{"compound": "amorphous antimony-tellurium (12 at.% Sb and 88 at.% Te)", "method": "an ML model of a learned potential", "density ρ [g/cm3]": 6.03}
{"compound": "amorphous silicon-antimony-sulfur (54 at.% Si, 5 at.% Sb and 41 at.% S)", "method": "an ML model of a learned potential", "density ρ [g/cm3]": 2.48}